Output of a DFT surrogate for possibly hypothetical materials (not calculations)

ML-r2SCAN+rVV10 run on Pb(110) contact to ML GaTe finished: ideal work of separation (unrelaxed) = 0.3 J/m²
ML-r2SCAN with HSE06 band edges run on Ag₂Se₂O₇ in P2₁/c, selenium-site zinc (remark: further charges may be stable) finished: donor level (+/0) above E_v = 0.7 eV
ML-r2SCAN run on Nb₇LuO₁₉ in R-3c finished: static relative permittivity = 66
ML-r2SCAN+rVV10 run on TaN(100) contact to ML PbI₂ finished: ideal work of separation (unrelaxed) = 1.7 J/m²
ML-r2SCAN+rVV10 run on bilayer WO3 (remark: this method failed a lab check) finished: work of separation W_sep = 0.42 J/m²
ML-r2SCAN on a learned potential's paths run on InZnYTe₃ in Pnma, indium hopping between interstitial positions, ion charge: 2, path: the easiest finished: activation energy for migration = 0.4 eV
ML-r2SCAN with hybrid band edges run on amorphous Ge0.6Al0.4O0.72N0.72 on GaN (remark: a learned potential made the glass; this method failed a lab check) finished: CBO (barrier for electrons) = 1.1 eV
ML-r2SCAN run on IrMgSrGe₂ in I-4m2, (100) facet finished: γ_surf = 1.0 J/m²
ML-HSE06+SOC run on In0.5Al0.1875Ga0.3125As/In0.1875Al0.75Ga0.0625As on InP(001) (remark: this method failed a lab check) finished: VBO (In₀.₅Al₀.₁₈₇₅Ga₀.₃₁₂₅As relative to In₀.₁₈₇₅Al₀.₇₅Ga₀.₀₆₂₅As) = 0.2 eV
ML-r2SCAN run on largely disordered PtSc on amorphous SiO2 (remark: a learned potential made the glass) finished: work of separation W_sep without relaxation = 2.9 J/m²
an ML model of a dielectric-dependent hybrid+SOC run on junction between SrSnO₃ and KSbO₃, strained to AgSbO₃ (001) (remark: this method failed a lab check) finished: CBO (KSbO₃ relative to SrSnO₃) = -3.0 eV
an ML model of a learned potential run on a-Si₀.₇₆Ta₀.₂₄O₂.₁₂ finished: mass per unit volume = 3.4 g cm⁻³
ML-r2SCAN+rVV10 run on Ca₂ZnN₂(001)/NdPdBi(100) (remark: this method failed a lab check) finished: W_sep = 1.0 J/m²
ML-r2SCAN+rVV10 run on Pb₂RbCl₅ in I4/mcm, (001) facet, from the bulk band edges finished: ionization potential = 5.7 eV
ML-PBEsol run on Zn₄Hf₄Si₇Ge in P-62m finished: bulk elastic modulus = 125 GPa
ML-r2SCAN+rVV10 with HSE06 band edges run on SrS(100) contacted by HfGe₂(010) (remark: this method failed a lab check) finished: φ_Bn = 0.6 eV
ML-HSE06+SOC run on In0.375Ga0.625As/Hg0.4375Mg0.5625S on AlSb(110) (remark: this method failed a lab check) finished: VBO (In₀.₃₇₅Ga₀.₆₂₅As relative to Hg₀.₄₃₇₅Mg₀.₅₆₂₅S) = 1.3 eV
ML-r2SCAN run on interface between crystalline Mo₃RhN₄ and a-Al₂O₃, with 4.5 interfacial O atoms per nm² (remark: a learned potential made the glass; this method failed a lab check) finished: gate electrode EWF = 5.4 eV
ML-r2SCAN+rVV10 with HSE06 band edges run on HfN(100) contact to ML MoTe₂ (remark: this method failed a lab check) finished: φ_Bn = 0.5 eV
ML-r2SCAN run on Hf2ZrCoSi2Ge in P63/mmc finished: ρ(300 K) = 49 μΩ·cm
ML-r2SCAN run on interface between crystalline AgSb and a-HfSiO₄ (remark: a learned potential made the glass; this method failed a lab check) finished: gate electrode EWF = 4.6 eV
ML-r2SCAN with HSE06 band edges run on HfCu₂Te₂Se in C2/m, hafnium-site samarium, in the growth that favours it most (remark: further charges may be stable) finished: formation energy with the Fermi level at midgap = 0.7 eV
ML-r2SCAN run on NaFeSe₂O₆ in P-3m1, (02-21) facet finished: γ_surf = 0.3 J/m²
ML-r2SCAN+rVV10 with HSE06 band edges run on Sr₃P₂O₈(0001) contacted by ScS(100) (remark: this method failed a lab check) finished: φ_Bn = 2.9 eV